These calculated values have been blurred a little, so none is exact

When Ge on Si's site next to interstitial H in 4H-SiC is calculated with approximate HSE06, the binding energy (Fermi level at the valence band's top) is -0.33 eV. When a complex of C in place of one Si atom and an O vacancy in α-quartz SiO2 is calculated with approximate HSE06 (remark: some electrons of C_Si–v_O(-3) may be the host's own; C_Si–v_O(-3) may not be converged; some electrons of C_Si(-2) may be the host's own; the host may rearrange around C_Si(-2)), the binding energy with the Fermi level at the conduction band's bottom is 1.67 eV. We ran approximate HSE06 on the S_O-Ti_Hf complex in monoclinic HfO2 (P21/c) and found that its binding energy (Fermi level at mid-gap) is 0.53 eV.